Machine-learning estimates, not calculations

compound; case; method; remark; +2/-2 thermodynamic level below the CBM [eV]
monoclinic HfO2; boron replacing a hafnium atom next to nitrogen replacing an oxygen atom; surrogate HSE06; shallow levels aren't counted; 3.2